Estimates for ideal, clean interfaces

Ni3S2(10-11) grown on Rh2P(110)
functional: surrogate r2SCAN+rVV10
work of separation W_sep: 1.83 J/m^2

NiB(010) grown on Na3P(10-10)
functional: surrogate r2SCAN+rVV10
remark: this method failed a lab check: work of separation
work of separation W_sep: 0.89 J/m^2

Y3Ge5(001) grown on AuI(001)
functional: surrogate r2SCAN+rVV10
remark: this method failed a lab check: work of separation
work of separation W_sep: 0.32 J/m^2

Pt2B(0001) grown on bcc W(110)
functional: surrogate r2SCAN+rVV10
work of separation W_sep: 5.36 J/m^2

Mo5Si3(100) grown on HfGeO4(001)
functional: surrogate r2SCAN+rVV10
remark: this method failed a lab check: work of separation
work of separation W_sep: 1.58 J/m^2

InGaN2(010) [wurtzite (10-10)] grown on K3P(10-10)
functional: surrogate r2SCAN+rVV10
work of separation W_sep: 1.1 J/m^2

VTc(110) grown on FeCo(110)
functional: surrogate r2SCAN+rVV10
work of separation W_sep: 5.12 J/m^2

PdSi(101) grown on Al(111)
functional: surrogate r2SCAN+rVV10
work of separation W_sep: 2.21 J/m^2